# Output of a DFT surrogate for materials that may not exist (not calculations)

Cr replacing Nb in niobium(V) oxide in C2/m was studied in ML-r2SCAN with HSE06 band edges (remark: further charges may be stable), where its (0/−) charge transition level above the VBM equals 2.32 eV.
In₄O₇Sr in C2/c was studied in ML-r2SCAN, where its directionally averaged lattice thermal conductivity κ_l at 300 K for a monoisotopic composition (Peierls–Boltzmann equation, r2SCAN) equals 3.8 W m-1 K-1.
Within ML-r2SCAN, amorphous Sn9In14Se29Te48 (remark: a learned potential made the glass) is found to have a static relative permittivity ε_r of 26.8.
CdSb2TeSeS2 in P1 was studied in ML-r2SCAN, where its valence-band hole effective mass equals 0.76 m_e.